# Values estimated by a neural network (not calculations)

K4ZrS4 (P-1, #2), 300 K
functional: ML-r²SCAN+rVV10
isotopically pure lattice thermal conductivity: 0.74 W/(m K)

potassium pertechnetate (I4_1/a, #88)
functional: ML-r2SCAN meta-GGA
mean lattice thermal conductivity with one isotope of each element at 300 K by the Boltzmann equation in r2SCAN: 0.95 W/(m K)

Co3O2F4 (P2_1/c, #14), 300 K
functional: ML-r²SCAN+U
isotopically pure lattice thermal conductivity: 7.3 W/(m K)

Sc2SnTe4 (Cmc2_1, #36), temperature: 300
functional: ML-r2SCAN meta-GGA
mean lattice thermal conductivity with one isotope of each element at 300 K by the Boltzmann equation in r2SCAN: 0.97 W/(m K)

C2H5N3OS (P2_1/c, #14), 300 K
functional: ML-r2SCAN meta-GGA
isotopically pure lattice thermal conductivity: 1.65 W/(m K)

Ag2BeSiS4 (I-4, #82)
functional: ML-r2SCAN meta-GGA
mean lattice thermal conductivity with one isotope of each element at 300 K by the Boltzmann equation in r2SCAN: 1.25 W/(m K)

sodium triniobate (C2/c, #15), 300 K
functional: ML-r2SCAN meta-GGA
isotopically pure lattice thermal conductivity: 3.02 W/(m K)

RbLuP2O7 (P2_1/c, #14), 300 K
functional: ML-r2SCAN meta-GGA
isotopically pure lattice thermal conductivity: 0.79 W/(m K)

TlLaSe2 (Fd-3m, #227), temperature: 300
functional: ML-r²SCAN+rVV10
mean lattice thermal conductivity with one isotope of each element at 300 K by the Boltzmann equation in r2SCAN: 1.20 W/(m K)

KCaReAgI3Br4 (Pnma, #62), temperature: 300
functional: ML-r2SCAN meta-GGA
mean lattice thermal conductivity with one isotope of each element at 300 K by the Boltzmann equation in r2SCAN: 0.262 W/(m K)

Ca2CrRe2O12 (Pba2), at 300 K
functional: ML-r²SCAN+U
isotopically pure lattice thermal conductivity: 0.77 W/(m K)

Hf2Ga2Mo2O11 (P2/c, #13), temperature: 300
functional: ML-r2SCAN meta-GGA
mean lattice thermal conductivity with one isotope of each element at 300 K by the Boltzmann equation in r2SCAN: 6.8 W/(m K)

ZnSrGaPN4 (I-4), temperature: 300
functional: ML-r2SCAN meta-GGA
mean lattice thermal conductivity with one isotope of each element at 300 K by the Boltzmann equation in r2SCAN: 9.9 W/(m K)

Zr2ON2 (P1, #1)
functional: ML-r2SCAN meta-GGA
mean lattice thermal conductivity with one isotope of each element at 300 K by the Boltzmann equation in r2SCAN: 10.1 W/(m K)

RbHf2(PO4)3 (C2/m, #12), 300 K
functional: ML-r2SCAN meta-GGA
isotopically pure lattice thermal conductivity: 1.51 W/(m K)

Be2NiWO6 (R3, #146), 300 K
functional: ML-r²SCAN+U
isotopically pure lattice thermal conductivity: 10.1 W/(m K)